Values estimated by a neural network (not simulated directly)

At the ML-r2SCAN with HSE06 band edges level, TaB2 on GaP(110) (remark: this method failed a lab check) shows a hole barrier of 1.13 eV.